Machine-learning estimates (not calculations).

[ML-DFT (r2SCAN)] tetragonal AlPN2 (space group I-42d, tetragonal) (remark: without LO-TO splitting): highest Γ-point phonon frequency = 957 cm^-1
[ML-r²SCAN+U] orthorhombic MnTcO3 (space group Pnma, orthorhombic) (remark: without LO-TO splitting): highest Γ-point phonon frequency = 709 cm^-1
[ML-DFT (r2SCAN)] tetragonal Na2CrS2O2 (space group P4/mmm, tetragonal) (remark: without LO-TO splitting): highest Γ-point phonon frequency = 917 cm^-1
[ML-HSEsol] monoclinic ordered Cs1.5Rb0.5Al0.5Ga0.5Bi2 (space group P2_1/m, monoclinic) (remark: without LO-TO splitting): highest Γ-point phonon frequency = 352 cm^-1
[ML-r²SCAN+rVV10] orthorhombic Rb2Ga2Se3 (space group Pca2_1, orthorhombic) (remark: without LO-TO splitting): highest Γ-point phonon frequency = 279 cm^-1
[ML-r²SCAN+rVV10] Ca6SeS5 (space group C2/m) (remark: without LO-TO splitting): highest Γ-point phonon frequency = 293 cm^-1
[ML-r²SCANh] monoclinic H30C24Br4O5 (space group Pc, monoclinic) (remark: without LO-TO splitting): highest Γ-point phonon frequency = 3268 cm^-1
[ML-DFT (r2SCAN)] Mn2SnC (space group P63/mmc) (remark: without LO-TO splitting): highest Γ-point phonon frequency = 625 cm^-1